A fitted model's guesses for possibly hypothetical materials

Calculations on a nitrogen dopant on an oxygen site (NO) in ZnAs$_{2}$O$_{4}$ (#14) with ML-r²SCAN+rVV10 with HSE06 band edges (remark: further charges may be stable) yield a (+1/0) charge transition level above the VBM of 0.27 eV. Calculations on F on O's site in ZnLa2O4 (P42/mbc) with ML-hybrid DFT (HSE06) (remark: further charges may be stable) yield a (+1/0) charge transition level above the VBM of 3.84 eV. Calculations on interstitial hydrogen (H$_{\mathrm{i}}$) in WSeS (#187) with ML-r²SCAN+rVV10 with HSE06 band edges (remark: further charges may be stable) yield a (+1/0) charge transition level above the VBM of 1.10 eV. With ML-r²SCAN with HSE06 band edges, we obtain for Er on Ga's site in GaAsO4 (P3121) (remark: further charges may be stable; 4f levels left out) a (+1/0) charge transition level above the VBM of 1.22 eV. With ML-r²SCAN with HSE06 band edges, we obtain for an aluminum dopant on a zinc site (AlZn) in ZnZrNb$_{2}$O$_{8}$ (#3) (remark: further charges may be stable) a (+1/0) charge transition level above the VBM of 4.13 eV. Calculations on interstitial Ba in BaLi2O2 (I41/amd) with ML-hybrid DFT (HSE06) (remark: further charges may be stable) yield a (+1/0) charge transition level above the VBM of 4.20 eV. Calculations on interstitial Se in Bi2Se2(TeSe4) (C2/c) with ML-r²SCAN with HSE06 band edges (remark: further charges may be stable) yield a (+1/0) charge transition level above the VBM of 0.44 eV. With ML-r²SCAN with HSE06 band edges, we obtain for an oxygen dopant on a sulfur site (OS) in Sr$_{2}$P$_{2}$S$_{6}$ (#14) (remark: further charges may be stable) a (+1/0) charge transition level above the VBM of 0.30 eV.